Machine-learning estimates, not calculations

When a defect pair of Li replacing Hf and the O self-interstitial (Li(Hf)–Oᵢ) in HfO₂ (space group Pca2₁) is calculated with ML-estimated HSE06, the complex binding energy for (Li(Hf)-Oᵢ)′′′ from Li(Hf)′′′ + Oᵢ× (energy released on pairing) is 0.86 eV.